# Output of a DFT surrogate for possibly hypothetical materials

We ran ML-PBE0 on C₈H₆O₂ (space group #14) (remark: without LO-TO splitting) and found that its highest-frequency Γ mode without LO–TO splitting is 3306 cm⁻¹. We ran ML-r2SCAN+rVV10 on TlBr (space group Cmcm) (remark: without LO-TO splitting) and found that its highest-frequency Γ mode without LO–TO splitting is 108 cm⁻¹. When CsBa3MnAs3 (space group I41/acd) is calculated with ML-r2SCAN+rVV10 (remark: without LO-TO splitting), the highest-frequency Γ mode without LO–TO splitting is 221 cm⁻¹. When Ga2CoF6 (space group Fm-3m) is calculated with ML-r2SCAN+U (remark: without LO-TO splitting), the highest-frequency Γ mode without LO–TO splitting is 517 cm⁻¹. We ran ML-r2SCAN+U on MnLuAsO₆ (space group #102) (remark: without LO-TO splitting) and found that its highest-frequency Γ mode without LO–TO splitting is 787 cm⁻¹. When Sc₅U₂Al₃Te₆Se₄ (space group #140) is calculated with ML-r2SCAN+rVV10 (remark: without LO-TO splitting), the highest-frequency Γ mode without LO–TO splitting is 349 cm⁻¹. When BaSrNb₂Sb₂O₁₂ (space group #63) is calculated with ML-r²SCAN (remark: without LO-TO splitting), the highest-frequency Γ mode without LO–TO splitting is 885 cm⁻¹. We ran ML-r2SCAN+rVV10 on Nd4Se3Br6 (space group C2/c) (remark: without LO-TO splitting) and found that its highest-frequency Γ mode without LO–TO splitting is 209 cm⁻¹. When Ag2ZnSnTeO3 (space group Cm) is calculated with ML-r2SCAN+rVV10 (remark: without LO-TO splitting), the highest-frequency Γ mode without LO–TO splitting is 584 cm⁻¹. We ran ML-HSEsol on NaInSn₂Se₆ (space group #9) (remark: without LO-TO splitting) and found that its highest-frequency Γ mode without LO–TO splitting is 267 cm⁻¹. We ran ML-r²SCAN on Co4Ni (space group I4/m) (remark: without LO-TO splitting) and found that its highest-frequency Γ mode without LO–TO splitting is 271 cm⁻¹. We ran ML-r²SCAN on CaMgNiH₄ (space group #198) (remark: without LO-TO splitting) and found that its highest-frequency Γ mode without LO–TO splitting is 1711 cm⁻¹.